These calculated values have been blurred a little, so none is exact

compound & symmetry & case & theory & remark & result \\
\hline
ZrO2 & P21/c & He migration by the interstitial mechanism, monoclinic, charge 0 & approximate DFT-r2SCAN & - & migration barrier in the (1 0 0) plane 1.13 eV \\
3C-silicon carbide & - & Br$_\text{i}$ diffusion, 1- charge state & approximate DFT-r2SCAN & The final single points moved r2SCAN's barrier by -0.14 eV, so it depends on the k-points, or on which electronic state a run finds & E$_m$ (3D) 0.94 eV \\
rhombohedral yttrium oxyfluoride & - & Ti$_\text{i}$ diffusion, 2+ charge state, unpaired electrons: 2 & approximate DFT-r2SCAN & 1 of the search's elastic bands or relaxations gave no result, which could hide a lower path; r2SCAN's barrier changed by +0.44 eV from the smaller supercell to the larger, so it may not be converged in the cell's size; In r2SCAN the search met a form with two or more host atoms on other elements' sites, 3.8 eV under the path's top & migration barrier in the (0 0 1) plane 4.47 eV \\
bulk 2H-tungsten diselenide & - & Mg$_\text{i}$ diffusion, 2+ charge state & approximate DFT-r2SCAN & - & migration barrier in the (0 0 1) plane 1.01 eV \\